compound, symmetry, method, result
Ca2CuO2Br2, I4/mmm, ML-r2SCAN+rVV10, hole mass 0.55 m_e
Ca2HfS4, Pbam, ML-r²SCAN, hole mass 0.85 m_e
C22H20N6CoS4, P-1, ML-r2SCAN+rVV10, hole mass 14.9 m_e
NaLu2MoO6, P-31m, ML-r²SCAN, hole mass 7.1 m_e
Li9Gd4Ag3F24, P21, ML-r²SCAN, hole mass 29.3 m_e
Ca3Al2S6, R3, ML-r²SCAN, hole mass 2.05 m_e
CaSc2Tl2SnSe6, P21/m, ML-r2SCAN+rVV10, hole mass 0.37 m_e
Be3NbN3, P-6m2, "an ML model of a calculation of effective masses (r2SCAN on HSE06's structure, without spin-orbit coupling)", average hole effective mass 0.56 m_e
Tl2MnGe2S6, C2/m, ML-r²SCAN, hole mass 0.95 m_e
CaLaAgScO6, P1, ML-r2SCAN+U, hole mass 6.4 m_e
NaTlCa2Br6, R3, ML-r2SCAN+rVV10, hole mass 4.0 m_e
Sr(NH3)2Br2, C2/m, ML-r2SCAN+rVV10, hole mass 2.20 m_e